Estimated by a model fitted to DFT

{"compound": "monoclinic HfO2", "space_group": "P21/c", "system": "As on O's site next to interstitial F", "method": "ML-estimated HSE06", "remark": "shallow levels aren't counted", "(+/2+) level relative to the valence band maximum [eV]": 2.4}
{"compound": "AlN", "system": "defect pair of a sodium substitutional on aluminum and interstitial nitrogen", "method": "ML-estimated HSE06", "remark": "shallow levels aren't counted", "(+/2+) level relative to the valence band maximum [eV]": 0.84}
{"compound": "GaP", "system": "defect pair of a germanium substitutional on gallium and interstitial gallium", "method": "ML-HSE06", "remark": "shallow levels aren't counted", "(2+/3+) level relative to the valence band maximum [eV]": 0.03}
{"compound": "4H-SiC", "space_group": "P63mc", "system": "Ni on Si's site next to vanadium (V, which isn't a vacancy) on Si's site", "method": "surrogate HSE06", "remark": "shallow levels aren't counted", "(-/0) level relative to the valence band maximum [eV]": 1.3}
{"compound": "InGaZnO4", "space_group": "No. 10", "system": "defect pair of an aluminum substitutional on zinc and a vanadium interstitial, ordered alloy structure", "method": "ML-predicted HSE06", "remark": "shallow levels aren't counted", "(2+/3+) level relative to the valence band maximum [eV]": 2.09}
{"compound": "hexagonal BN", "system": "defect pair of a hafnium substitutional on boron and a boron-site vacancy", "method": "estimated HSE06", "remark": "shallow levels aren't counted", "(0/+) level relative to the valence band maximum [eV]": 1.31}
{"compound": "α-Al2O3", "space_group": "No. 167", "system": "defect pair of a carbon substitutional on oxygen and a niobium substitutional on aluminum", "method": "surrogate HSE06", "remark": "shallow levels aren't counted", "(2-/-) level relative to the valence band maximum [eV]": 6.34}
{"compound": "zinc-blende BAs", "system": "defect pair of a cadmium substitutional on boron and a chlorine interstitial", "method": "estimated HSE06", "remark": "shallow levels aren't counted", "(-/0) level relative to the valence band maximum [eV]": 1.4}